Machine-learning estimates, not calculations

the thallium (0001)/lead(II) oxide (001) interface was studied in ML-r²SCAN+rVV10 (remark: this method failed a lab check: a work of adhesion's change between two substrates), where its interfacial cleavage energy equals 0.39 J/m².